# Output of a DFT surrogate for known or invented materials

Q: What does ML-r2SCAN+rVV10 give for TiH2 (112) with a ZnGeN2 (100) overlayer (remark: this method failed a lab check)?
A: The work of interfacial separation is 2.56 J m⁻².

Q: What does ML-r2SCAN+rVV10 give for Hg2GeSe4 (001) with an AlAs (110) overlayer (remark: this method failed a lab check)?
A: The work of interfacial separation is 0.49 J m⁻².

Q: What does ML-r2SCAN+rVV10 give for FeSe2 (001) with a LaSb5O12 (10-14) overlayer (remark: this method failed a lab check)?
A: The work of interfacial separation is 0.97 J m⁻².

Task: estimate the ML-r2SCAN+rVV10 result for AlSb (100) with a HfH2 (101) overlayer (remark: this method failed a lab check).
Answer: work of interfacial separation 1.52 J m⁻²

Q: What does ML-r2SCAN+rVV10 give for Fe3Al2Si4 (010) with a LaZn (100) overlayer (remark: this method failed a lab check)?
A: The work of interfacial separation is 3.18 J m⁻².

Task: estimate the ML-r2SCAN+rVV10 result for Fm-3m SrCl2(111) on Fd-3m Si(100) (remark: this method failed a lab check).
Answer: work of interfacial separation 0.43 J m⁻²

Task: estimate the ML-r2SCAN+rVV10 result for CaAg (010) with a Li (100) overlayer, lattice match 2 (remark: this method failed a lab check).
Answer: work of interfacial separation 0.92 J m⁻²

Q: What does ML-r2SCAN+rVV10 give for SrNbO3 (010) with an Au (110) overlayer (remark: this method failed a lab check)?
A: The work of interfacial separation is 2.01 J m⁻².

Task: estimate the ML-r2SCAN+rVV10 result for SrO (100) with a CuInO2 (01-12) overlayer, lattice match 2 (remark: this method failed a lab check).
Answer: work of interfacial separation 0.91 J m⁻²

Q: What does ML-r2SCAN+rVV10 give for CuGaSe2 (110) with an Y2Ti2O7 (110) overlayer (remark: this method failed a lab check)?
A: The work of interfacial separation is 0.64 J m⁻².

Q: What does ML-r2SCAN+rVV10 give for Cm ScAl3N4(010) [wurtzite (11-20)] on I-42d CuInS2(110) (remark: this method failed a lab check)?
A: The work of interfacial separation is 1.13 J m⁻².

Q: What does ML-r2SCAN+rVV10 give for P-3c1 Mg4Nb2O9(0001) on Fm-3m Co2FeAl(111), fit 4 (remark: this method failed a lab check)?
A: The work of interfacial separation is 2.01 J m⁻².

Task: estimate the ML-r2SCAN+rVV10 result for Cmcm CaAg(010) on C2/c LuNbO4(010) (remark: this method failed a lab check).
Answer: work of interfacial separation 0.90 J m⁻²

Q: What does ML-r2SCAN+rVV10 give for F-43m InAs(110) on I-42m Zr3GeO8(101) (remark: this method failed a lab check)?
A: The work of interfacial separation is 0.80 J m⁻².

Task: estimate the ML-r2SCAN+rVV10 result for PbTe (100) with a NiSi2 (110) overlayer (remark: this method failed a lab check).
Answer: work of interfacial separation 0.68 J m⁻²

Q: What does ML-r2SCAN+rVV10 give for Ir4Si5 (001) with a Cr3C (001) overlayer (remark: this method failed a lab check)?
A: The work of interfacial separation is 4.79 J m⁻².

Task: estimate the ML-r2SCAN+rVV10 result for Ni2In3 (01-11) with a GdTaO4 (001) overlayer (remark: this method failed a lab check).
Answer: work of interfacial separation 0.85 J m⁻²

Q: What does ML-r2SCAN+rVV10 give for Im-3m V(100) on Pnma CaTiO3(010) (remark: this method failed a lab check)?
A: The work of interfacial separation is 3.28 J m⁻².

Task: estimate the ML-r2SCAN+rVV10 result for NbIr (101) with a hexagonal Si3N4 (11-20) overlayer, lattice match 2 (remark: this method failed a lab check).
Answer: work of interfacial separation 3.50 J m⁻²

Q: What does ML-r2SCAN+rVV10 give for P-6m2 MoP(10-11) on I4/mmm MoSi2(110) (remark: this method failed a lab check)?
A: The work of interfacial separation is 3.94 J m⁻².

Q: What does ML-r2SCAN+rVV10 give for Sb2Te3 (0001) with a hexagonal Si3N4 (0001) overlayer (remark: this method failed a lab check)?
A: The work of interfacial separation is 0.77 J m⁻².

Q: What does ML-r2SCAN+rVV10 give for CuAu3 (111) with a Ta2O5 (111) overlayer (remark: this method failed a lab check)?
A: The work of interfacial separation is 0.88 J m⁻².

Q: What does ML-r2SCAN+rVV10 give for hexagonal MoTe2 (0001) with a CsBr (110) overlayer (remark: this method failed a lab check)?
A: The work of interfacial separation is 0.24 J m⁻².

Task: estimate the ML-r2SCAN+rVV10 result for SiGe (110) with a NdTe (100) overlayer (remark: this method failed a lab check).
Answer: work of interfacial separation 1.46 J m⁻²